| compound | functional | remark | interface separation energy [J/m²] |
|---|---|---|---|
| Ag(111) on V2C(111) (ζ-Fe2N structure) | ML-r2SCAN+rVV10 | this method failed a lab check | 2.33 |
| Ga(010)–B-terminated AlB₂(10−14) interface | ML-r2SCAN+rVV10 | this method failed a lab check | 2.01 |
| Ga(010)–Ti-terminated Ti₂GaC(0001) interface | ML-r2SCAN+rVV10 | this method failed a lab check | 3.73 |
| TiN(001)–Mo-terminated SrMoO₃(001) interface | ML-r2SCAN+rVV10 | this method failed a lab check | 2.29 |
| Sb(0001) on YTaO4(010) (M′-fergusonite structure) | ML-r2SCAN+rVV10 | this method failed a lab check | 0.30 |
| Sr(111)–Nb₂O₅(111) interface | ML-r2SCAN+rVV10 | this method failed a lab check | 2.14 |
| In(101)–SnO(001) interface | ML-r2SCAN+rVV10 | this method failed a lab check | 0.42 |
| Ir(001) on Ta2C(01−11) (anti-CdI2 structure) | ML-r2SCAN+rVV10 | this method failed a lab check | 5.43 |